Surrogate-model predictions

Task: estimate the surrogate r2SCAN result for the +3 state of Co in interstitial configuration in La2O3 (hexagonal).
Answer: migration barrier 1.48 eV

Q: What does surrogate HSE06 give for substitutional Fe on the Ga site with one P atom in place of a host Ga atom as its nearest neighbour in wurtzite GaN (remark: shallow levels aren't counted)?
A: The +2/+1 level, VBM-referenced is 1.64 eV.

Q: What does ML-predicted HSE06 give for a nearest-neighbor pair of interstitial Na and Cd in place of one Hf atom in polar orthorhombic HfO2?
A: The energy released by the reaction Cd_Hf(-2) + Na_i(-1) → Cd_Hf–Na_i(-3) is 0.38 eV.

Task: estimate the ML-estimated r²SCAN result for vanadium migration by the interstitial mechanism in BAs (space group F-43m) (zinc-blende, charge +2).
Answer: migration barrier 2.76 eV

Q: What does ML-HSE06 give for a Ga_Zr substitution paired with a Na_i interstitial in monoclinic ZrO2?
A: The neutral binding energy is 5.16 eV.

Task: estimate the ML-HSE06 result for a complex of substitutional Ca on the Cu sublattice and Na substituting for Cu in Cu2O (space group Pn-3m).
Answer: association energy for Ca_Cu(-1) + Na_Cu(0) → Ca_Cu–Na_Cu(-1) 0.07 eV

Task: estimate the estimated HSE06 result for interstitial O beside Si in place of one Ga atom in zinc-blende GaAs.
Answer: binding energy for E_F pinned at the valence band's top 0.32 eV

Task: estimate the surrogate HSE06 result for an extra H atom between lattice sites and substitutional P on the C site side by side in diamond.
Answer: binding energy with the Fermi level at mid-gap 0.21 eV

Q: What does ML-estimated HSE06 give for the 1NN complex of substitutional P on the In site with Zr occupying one In site in zinc-blende InP (remark: shallow levels aren't counted)?
A: The thermodynamic +3/+1 level above the valence band is 0.62 eV.

Task: estimate the ML-estimated HSE06 result for an extra, interstitial Be atom beside Te in place of one Ge atom in Ge-I.
Answer: binding energy of the neutral pair 0.56 eV

Task: estimate the ML-estimated HSE06 result for As on O's site next to N on O's site in B4 ZnO (remark: shallow levels aren't counted).
Answer: ε(0/-1) − E_V 2.02 eV

Task: estimate the ML-estimated HSE06 result for Hf hopping via vacancies in GaSb (space group F-43m) (zinc-blende, on Ga's site, paired with a vacancy of Ga, charge -2).
Answer: migration barrier 1.98 eV